# ML estimates

Compound; Space group; System; Theory; Result
La2AuIn3; Pmm2; -; ML-DFT (r2SCAN); spectral extent of optical hyperbolicity 0.000 eV
La3Ir2Ge7; Cmmm; -; ML-DFT (r2SCAN); colour parameter L* 77.6
K3AgSi3Se8; P4/nbm; -; ML-r2SCAN+rVV10; hole effective mass in the ab plane 2.06 m₀
NiSnCl3; P21/m; -; ML-r2SCAN+rVV10; universal anisotropy index A^U 2.73
RbBr(100) grown on tetragonal TiS2(100), fit 3; -; -; ML-r2SCAN+rVV10; interface dipole -0.60 eV
InSiSbO6; P-31c; -; ML-DFT (r2SCAN); r2SCAN band gap without spin-orbit coupling 3.06 eV
SrH2; P-6m2; calculated at 300 K; ML-DFT (r2SCAN); median free path of the heat carriers 29.9 nm
In2Cu3Ni10Pd9; R-3m; -; ML-DFT (r2SCAN); DOS at EF 0.77 per eV per atom
Ti4AgZn; P4/mmm; -; ML-DFT (r2SCAN); C13 110 GPa
Ni3ZnF8; P1; -; ML-DFT (r2SCAN); largest frequency gap in the phonon band structure 3 1/cm
TaNiPd2; Pmmn; -; ML-DFT (r2SCAN); vl 5.03 km/s
ScZr2Ru; Immm; -; ML-DFT (r2SCAN); ε2^inter(1.5 eV) 26.8